Estimates, from a fitted model

# ML-estimated hardness [GPa]; ML-estimated atomic volume [Å³]; ML-estimated formation energy [eV/atom]; ML-estimated melting temperature [K]; ML-estimated thermal conductivity k [W/m·K]
SbPt3, 2.74 16.34 -0.33 1454 3.49
BiNa3S3, 1.07 23.5 -0.98 987 0.91
NiB0.02Co0.98, 1.31 10.90 -0.04 1666 159
Nb5AuB2, 13.1 14.56 -0.46 2194 23.0
CuLaSrS3, 2.65 23.1 -1.95 1541 1.30
Zr1.62Cr1.38 (Fd-3m), 5.1 17.74 -0.06 1639 6.2
Ir6TaGe6, 7.6 15.14 -0.36 1627 6.1
AgNdCdSe3, 1.49 25.2 -1.15 1301 0.74
Hf2Cr2C3, 12.0 11.48 -0.60 2526 13.9
Ti0.2Zr0.8B2, 23.3 9.91 -1.05 3323 94
NdNb0.08Ta0.92O4, 6.1 13.23 -3.52 2142 2.31
CoV, 5.1 12.21 -0.18 1771 37.2
Nb3P2, 11.3 15.65 -0.94 2374 14.0
SmTe2Ge2, 2.54 26.8 -0.78 1303 4.36
Pt3Ni2, 1.83 13.56 -0.09 1720 74
NiGdGe2, 3.57 17.75 -0.74 1573 17.7
Kr0.98Au0.02, 0.276 46.2 -0.79 118 2.96
FeSi3, 9.0 13.07 -0.24 1376 10.3
HgFe2Se3, 1.27 22.8 -0.33 1079 1.87
RbSrYbS3, 2.14 27.0 -2.15 1700 1.85
B6S, 28.9 8.77 -0.42 2425 66
Al2.9285Ni2.0495Fe0.0198Ru0.0022, 14.2 13.55 -0.59 1606 72
RuCeCa2O6, 8.7 12.92 -2.82 1975 2.84
Ag2BaSiS4, 1.98 22.8 -1.06 1276 0.54
Ni2Mo4C, 11.2 12.56 -0.09 1834 12.1
TbCs3H6, 1.69 23.4 -0.42 829 1.49
Ru13Mg57, 2.80 19.72 -0.07 1001 18.9
Cu3S2F2, 1.89 14.61 -0.87 796 4.57
V3.45Ge0.55, 7.7 13.63 -0.23 1910 12.7
Al2Be3Ge6O18, 11.4 12.03 -2.46 1805 7.6
YBr12 (Fm-3m), 0.61 35.4 -0.70 394 0.68
NdAgS2, 1.56 22.3 -1.54 1529 1.01